At the ML-r2SCAN+U level, CoMn4P6O24 (R-3, no. 148) shows a pressure derivative of the band gap of 37 meV/GPa. According to ML-DFT (r2SCAN), Mo3AgTa3Li2O18 (P-31c, no. 163) has a pressure derivative of the band gap of -51 meV/GPa. At the ML-r2SCAN+rVV10 level, Al4Zn3TeS8 (Fdd2) shows a pressure derivative of the band gap of 41 meV/GPa. According to ML-r2SCAN+rVV10, GaYMgTe2S2 (P1, no. 1) has a pressure derivative of the band gap of -54 meV/GPa. According to ML-r2SCAN+rVV10, C6H5NO7TeSe (P-1, no. 2) has a pressure derivative of the band gap of -96 meV/GPa. At the ML-DFT (r2SCAN) level, BaTe2O6 (C2/c) shows a pressure derivative of the band gap of 21 meV/GPa. At the ML-r2SCAN+rVV10 level, C11H14Pd2I3NS2 (P-1, no. 2) shows a pressure derivative of the band gap of -56 meV/GPa. According to ML-DFT (r2SCAN), SrYIn3O7 (Cmm2) has a pressure derivative of the band gap of 18 meV/GPa. At the ML-DFT (r2SCAN) level, KSbOF4 (P21/c) shows a pressure derivative of the band gap of 44 meV/GPa. At the ML-DFT (r2SCAN) level, Lu4Ti3GeBi6O23 (R-3m, no. 166) shows a pressure derivative of the band gap of -4 meV/GPa. According to ML-DFT (r2SCAN), YbSc2O4Br (P4/mmm) has a pressure derivative of the band gap of 17 meV/GPa. According to ML-r2SCAN+rVV10, C13H10RhN2O4 (P21) has a pressure derivative of the band gap of -13 meV/GPa. According to ML-r2SCAN+rVV10, Li2PtBr4 (P4/mmm) has a pressure derivative of the band gap of -92 meV/GPa. According to ML-r2SCAN+rVV10, AuBiSrTe3 (P2_1/m, no. 11) has a pressure derivative of the band gap of 63 meV/GPa. According to ML-DFT (r2SCAN), VEuO4 (I4_1/amd, no. 141) has a pressure derivative of the band gap of 15 meV/GPa. According to ML-DFT (r2SCAN), BaCaTaN3 (C2/c) has a pressure derivative of the band gap of -4 meV/GPa. According to ML-DFT (r2SCAN), RbCdAu3C6N6 (P312, no. 149) has a pressure derivative of the band gap of -245 meV/GPa. According to ML-DFT (r2SCAN), WZrSc2O8 (Cmmm, no. 65) has a pressure derivative of the band gap of 7 meV/GPa. At the ML-DFT (r2SCAN) level, ZrSrGe3S9 (P-6c2, no. 188) shows a pressure derivative of the band gap of -9 meV/GPa. According to ML-DFT (r2SCAN), VCu2RbTe4 (Ama2, no. 40) has a pressure derivative of the band gap of -34 meV/GPa. According to ML-r2SCAN+U, SnMn2NiO6 (R3, no. 146) has a pressure derivative of the band gap of -9 meV/GPa. According to ML-DFT (r2SCAN), Ga(ClO3)3 (P63) has a pressure derivative of the band gap of 77 meV/GPa. According to ML-r2SCAN+U, Co2Na3K3O8 (P2/m, no. 10) has a pressure derivative of the band gap of -10 meV/GPa. At the ML-DFT (r2SCAN) level, SnTiO4 (Pmn2_1, no. 31) shows a pressure derivative of the band gap of 11 meV/GPa.